Approximate values: calculated results with some random noise added.

In this work, the binding energy of the solute-vacancy pair (positive when bound) for vacancy-mediated W diffusion on the Au sublattice in fcc gold (No. 225) at the approximate r²SCAN level is about 0.0 eV.
Entry for Au migration by the vacancy mechanism in Rh (Fm-3m, fcc, on Rh's site, paired with a vacancy of Rh): approximate r²SCAN binding energy of the solute-vacancy pair (positive when bound) = about 0.3 eV.
Approximate r²SCAN puts the binding energy of the solute-vacancy pair (positive when bound) for vacancy-mediated Sn diffusion on the W sublattice in bcc wolfram (No. 229) at about 0.94 eV.
For Mo migration by the vacancy mechanism in Ta (Im-3m, bcc, on Ta's site, paired with a vacancy of Ta), the approximate r²SCAN binding energy of the solute-vacancy pair (positive when bound) is 0.10 eV.
For the binding energy of the solute-vacancy pair (positive when bound) of vacancy-mediated Ge diffusion on the Ir sublattice in fcc iridium (No. 225), approximate r²SCAN yields 0.45 eV.
If you need the binding energy of the solute-vacancy pair (positive when bound) for vacancy-mediated Co diffusion on the Ta sublattice in bcc elemental tantalum (No. 229), approximate r²SCAN gives 0.36 eV.
The binding energy of the solute-vacancy pair (positive when bound) obtained with approximate r²SCAN for vacancy-mediated Ga diffusion on the Rh sublattice in fcc elemental rhodium (No. 225) is 0.06 eV.
The approximate r²SCAN result for the binding energy of the solute-vacancy pair (positive when bound) of vacancy-mediated Ta diffusion on the Al sublattice in fcc aluminium (No. 225) is 0.19 eV.
With the approximate r²SCAN functional, the binding energy of the solute-vacancy pair (positive when bound) for Re migration by the vacancy mechanism in Ta (Im-3m, bcc, on Ta's site, paired with a vacancy of Ta) works out to about 0.19 eV.
The approximate r²SCAN data give the binding energy of the solute-vacancy pair (positive when bound) for Nb migration by the vacancy mechanism in Cu (Fm-3m, fcc, on Cu's site, paired with a vacancy of Cu) as 0.1 eV.
For the binding energy of the solute-vacancy pair (positive when bound) of vacancy-mediated Ru diffusion on the Ti sublattice in hcp titanium (No. 194), approximate r²SCAN yields about 0.3 eV.
What does approximate r²SCAN give for the binding energy of the solute-vacancy pair (positive when bound) of vacancy-mediated Si diffusion on the Ta sublattice in bcc elemental tantalum (No. 229)? about 0.6 eV.
For vacancy-mediated Pd diffusion on the Au sublattice in fcc gold (No. 225), the binding energy of the solute-vacancy pair (positive when bound) at the approximate r²SCAN level of theory is 0.02 eV.
For the binding energy of the solute-vacancy pair (positive when bound) for vacancy-mediated Ni diffusion on the Mo sublattice in bcc molybdenum (No. 229), the approximate r²SCAN value is 0.2 eV.
Question: For vacancy-mediated W diffusion on the Pt sublattice in fcc platinum (No. 225), what is the binding energy of the solute-vacancy pair (positive when bound) in approximate r²SCAN? Answer: 0.1 eV.
Question: For vacancy-mediated Ta diffusion on the Au sublattice in fcc gold (No. 225), what is the binding energy of the solute-vacancy pair (positive when bound) in approximate r²SCAN? Answer: 0.18 eV.
